1. 1L PtS2 on a Pt3Sn(111) electrode: ML-r2SCAN+rVV10 work of separation without relaxation 1.21 J m⁻²
2. 1L WSi2N4 on an In(001) electrode: ML-r2SCAN+rVV10 work of separation without relaxation 0.31 J m⁻²
3. monolayer SnSe2 on TiTe2: ML-r2SCAN+rVV10 work of separation without relaxation 0.25 J m⁻²
4. 1L BiOCl on a Ni(100) electrode: ML-r2SCAN+rVV10 work of separation without relaxation 0.72 J m⁻²
5. monolayer WSSe (S side down) on In(101): ML-r2SCAN+rVV10 work of separation without relaxation 0.42 J m⁻²
6. monolayer PdS2 on Zr(0001): ML-r2SCAN+rVV10 work of separation without relaxation 6.73 J m⁻²
7. 1L MoSSe (S side down) on a Pb(110) electrode: ML-r2SCAN+rVV10 work of separation without relaxation 0.48 J m⁻²
8. monolayer MoSe2 on Hf(0001): ML-r2SCAN+rVV10 work of separation without relaxation 2.11 J m⁻²
9. 1L ZrSe3 on a Zn(0001) electrode: ML-r2SCAN+rVV10 work of separation without relaxation 0.73 J m⁻²
10. 1L HfS2 on a Tl(0001) electrode: ML-r2SCAN+rVV10 work of separation without relaxation 0.56 J m⁻²
11. 1L α-In2Se3 (octahedral In down) on a Ti2CCl2 electrode: ML-r2SCAN+rVV10 work of separation without relaxation 0.24 J m⁻²
12. 1L PbI2 on a 1T-TaSe2 electrode: ML-r2SCAN+rVV10 work of separation without relaxation 0.21 J m⁻²
13. 1L PdSe2 on a Td-WTe2 electrode: ML-r2SCAN+rVV10 work of separation without relaxation 0.28 J m⁻²
14. 1L PtS2 on a HfTe2 electrode: ML-r2SCAN+rVV10 work of separation without relaxation 0.24 J m⁻²
15. monolayer HfSe2 on Nb2CS2: ML-r2SCAN+rVV10 work of separation without relaxation 0.28 J m⁻²
16. monolayer GaTe on Ru(11-20): ML-r2SCAN+rVV10 work of separation without relaxation 2.28 J m⁻²
17. 1L WSi2N4 on a Td-WTe2 electrode: ML-r2SCAN+rVV10 work of separation without relaxation 0.27 J m⁻²
18. monolayer SnSe on TiN(100): ML-r2SCAN+rVV10 work of separation without relaxation 0.79 J m⁻²
19. 1L GaTe on a ZrTe2 electrode: ML-r2SCAN+rVV10 work of separation without relaxation 0.24 J m⁻²
20. 1L MoSSe (S side down) on a TaC(100) electrode: ML-r2SCAN+rVV10 work of separation without relaxation 0.82 J m⁻²
21. 1L MoTe2 on a Pb(100) electrode: ML-r2SCAN+rVV10 work of separation without relaxation 0.38 J m⁻²
22. 1L TiS3 on a Bi(0001) electrode: ML-r2SCAN+rVV10 work of separation without relaxation 0.35 J m⁻²
23. 1L MoS2 on a Tl(10-10) electrode: ML-r2SCAN+rVV10 work of separation without relaxation 0.45 J m⁻²
24. monolayer HfS2 on Ti(10-11): ML-r2SCAN+rVV10 work of separation without relaxation 3.34 J m⁻²